According to ML-r²SCAN, Nb in the Ni matrix (T = 400 K) has a ΔG<sub>seg</sub> (bulk → GB) of -0.62 eV.

At the ML-r2SCAN+rVV10 level, Ni<sub>2</sub>RuIr<sub>2</sub> in #14 shows a G of 144 GPa.

At the ML-r2SCANh level, PbRb<sub>16</sub>Hf<sub>7</sub>Ge<sub>8</sub>S<sub>32</sub> in #8 shows a ΔE<sub>f</sub> of -1.37 eV atom⁻¹.

At the ML-r2SCAN with HSE06 band edges level, the O<sub>i</sub> defect in Ca<sub>2</sub>ZnO<sub>3</sub> in #36 (remark: further charges may be stable) shows an E(1+/0) - E<sub>VBM</sub> of 0.61 eV.

According to ML-r²SCAN, the (100) surface of Ti2VSi2 in P4/mbm has a surface formation energy of 2.47 J/m^2.

According to ML-r2SCAN+rVV10 with HSE06 band edges, Fe<sub>3</sub>O<sub>4</sub>(111) on CaO(100), fit 2 (remark: this method failed a lab check) has an electron barrier height of 2.56 eV.

At the ML-r2SCAN+rVV10 level, CsFeAlH<sub>6</sub> in #149 shows a predicted band-gap energy of 1.60 eV.

According to ML-r2SCAN+rVV10 with HSE06 band edges, a VTe<sub>2</sub> contact to 1L-InSe (remark: this method failed a lab check) has an electron barrier height of 0.78 eV.

At the ML-r2SCAN and HSE06 level, Ba<sub>2</sub>Ag(BO<sub>3</sub>)<sub>2</sub> in #12 shows an electronic contribution to the dielectric constant of 4.32.

At the ML-r²SCAN level, amorphous W70Ta19B8Si3 (remark: a learned potential made the glass) shows a formation energy E<sub>f</sub> of 0.24 eV atom⁻¹.

At the ML-HSE level, NaAc<sub>2</sub>HS<sub>3</sub> in #2 shows a predicted band-gap energy of 3.42 eV.

At the ML-r2SCAN+rVV10 with HSE06 band edges level, GeS(100)/SrF<sub>2</sub>(111), fit 2 shows a valence band discontinuity ΔE<sub>v</sub> (positive if higher in GeS) of 4.53 eV.

According to ML-r²SCAN, Ge(001) with a HfIr<sub>3</sub> overlayer has an interfacial energy γ of 0.75 J/m^2.

According to ML-HSE, the gallium(III) selenide(001) surface in #62 (from the bulk band edges) has a valence band maximum below the vacuum level of 6.17 eV.

According to ML-DD-RSH-CAM, the Cl<sub>S</sub> defect in stannite-type copper cobalt tin sulfide (remark: further charges may be stable) has an E(1+/0) - E<sub>VBM</sub> of 1.37 eV.

According to ML-r²SCAN, CaZnSnC5 in Pmc21 has an average linear thermal expansion coefficient at 300 K of 9.5 10⁻⁶/K.